- triclinic HfZrO4 (101) [baddeleyite (-101)]/hexagonal MgTe (10-10) heterostructure: ML-r2SCAN+rVV10 with HSE06 band edges valence band offset Ev(film) − Ev(substrate) -2.62 eV
- cubic CeO2 (110)/cubic PbS (100) heterostructure: ML-r2SCAN+rVV10 with HSE06 band edges valence band offset Ev(film) − Ev(substrate) -2.75 eV
- Fd-3m Si(100) on Fm-3m BaF2(111): ML-r2SCAN+rVV10 with HSE06 band edges valence band offset Ev(film) − Ev(substrate) 5.69 eV
- hexagonal MoS2 (0001)/cubic InP (100) heterostructure: ML-r2SCAN+rVV10 with HSE06 band edges valence band offset Ev(film) − Ev(substrate) -0.59 eV
- tetragonal SrWO4 (001)/orthorhombic ZnGeN2 (100) heterostructure: ML-r2SCAN+rVV10 with HSE06 band edges valence band offset Ev(film) − Ev(substrate) -2.06 eV
- rhombohedral BaGeF6 (10-10)/monoclinic MnPS3 (001) heterostructure: ML-r2SCAN+rVV10 with HSE06 band edges valence band offset Ev(film) − Ev(substrate) -4.06 eV
- cubic Lu2O3 (110)/cubic LuNiSb (110) heterostructure: ML-r2SCAN+rVV10 with HSE06 band edges valence band offset Ev(film) − Ev(substrate) -3.91 eV
- rhombohedral Sb2Te3 (0001)/orthorhombic Si2N2O (100) heterostructure: ML-r2SCAN+rVV10 with HSE06 band edges valence band offset Ev(film) − Ev(substrate) 3.17 eV